Estimated by a model fitted to DFT

{"compound": "Tm2O2S (0001) with a NbSb2 (10-1) overlayer", "method": "ML-estimated r2SCAN+rVV10", "remark": "this method failed a lab check: work of separation", "work of separation per unit area [J m-2]": 0.67}
{"compound": "P4/mmm NbIr(101) on P63/mmc ScTe(10-10)", "method": "ML-estimated r2SCAN+rVV10", "work of separation per unit area [J m-2]": 1.71}